Machine-learning estimates, not calculations

Task: estimate the ML-estimated r2SCAN result for Br_O–V_O pair in charge state -1 in θ-Al2O3.
Answer: migration energy 4.53 eV

Q: What does ML-predicted HSE06 give for Ba replacing a Ga atom next to Y substituting for Ga in wurtzite GaN (remark: shallow levels aren't counted)?
A: The transition level above valence band (+1/0) is 0.64 eV.

Q: What does surrogate HSE06 give for the first-neighbour pair formed by the Ti-on-Zr substitution and the W-on-Zr substitution in monoclinic ZrO2 in P21/c (remark: shallow levels aren't counted)?
A: The +3/+2 level relative to the VBM is 0.1 eV.

Q: What does ML-predicted HSE06 give for Be on Hf's site next to F on O's site in monoclinic HfO2?
A: The binding energy (positive if they attract) (Fermi level at mid-gap) is 1.17 eV.